Values estimated by a neural network for materials that may not exist (not simulated directly)

Calculations on Rb2UB2O7 [C2/c, monoclinic] with ML-DFT-r2SCAN yield a bulk modulus of 40.8 GPa.
With ML-r2SCAN+rVV10 with HSE06 band edges, we obtain for rutile-type cobalt(II) fluoride (100) contacted by α-Ta (110) (remark: this method failed a lab check) an electron barrier of 2.51 eV.